These calculated values have been blurred a little, so none is exact.

The approximate r2SCAN with hybrid band edges value of the hole barrier for the GaN–a-Si0.6Sn0.4O2 interface (remark: a learned potential made the glass) is 2.82 eV.
Note that the approximate r2SCAN+rVV10 with HSE06 band edges hole barrier for a tetragonal TiAl(101) contact on monoclinic Ta2O5(100) (remark: this method failed a lab check: a barrier's change between two metals on one substrate) is 4.7 eV.
The approximate r2SCAN+rVV10 with HSE06 band edges hole barrier for Fd-3m TiW(111) [bcc (111)] on I-42d MgSiAs2(100) (remark: this method failed a lab check: a barrier's change between two metals on one substrate) is about 1.1 eV.
Checked the approximate r2SCAN+rVV10 with HSE06 band edges hole barrier for monolayer MoSe2 on Hf(0001) (remark: this method failed a lab check: a barrier's change between two contacts, against spectra) and got about 0.73 eV.
